compound & space group & functional & interband ε2 (1.5 eV) \\
\hline
Ta6RhSb & Pm-3 & ML-DFT-r2SCAN & 47.6 \\
orthorhombic Ba3Pd4Bi2 & No. 63 & ML-r2SCAN+rVV10 & 15.8 \\
orthorhombic CoZn2 & No. 63 & ML-DFT-r2SCAN & 28.7 \\
hexagonal Ca13Mg7In8Ga2 & No. 189 & ML-DFT-r2SCAN & 28.1 \\
RhIrPt & Pmmn & ML-DFT-r2SCAN & 40.4 \\
tetragonal NbCoPt2 & No. 139 & ML-DFT-r2SCAN & 27.7 \\
tetragonal BaScSb & No. 129 & ML-r2SCAN+rVV10 & 6.4 \\
trigonal Nb5Co16Ni24Sb10 & No. 156 & ML-DFT-r2SCAN & 30.0 \\
orthorhombic Eu3Sc2Al4B12Ru13F & No. 38 & ML-DFT-r2SCAN & 19.0 \\
orthorhombic Ca3Ni4Si4 & No. 71 & ML-DFT-r2SCAN & 17.7 \\
rhombohedral Ta5Zn2Ni6 & No. 166 & ML-DFT-r2SCAN & 31.8 \\
tetragonal Ca2Ni2Cd & No. 127 & ML-DFT-r2SCAN & 22.6 \\
tetragonal Sc5Pt4Pr & No. 123 & ML-DFT-r2SCAN & 14.1 \\
VWPt2 & Cmmm & ML-DFT-r2SCAN & 36.5 \\
tetragonal La2Sc2Pb2S & No. 139 & ML-DFT-r2SCAN & 16.6 \\
Ba2MgPd4In3 & P-4m2 & ML-DFT-r2SCAN & 17.4 \\